ML-DFT-r2SCAN gives Yb5Re2C7 (Cmmm) a reflectance (450 nm) of 38 %.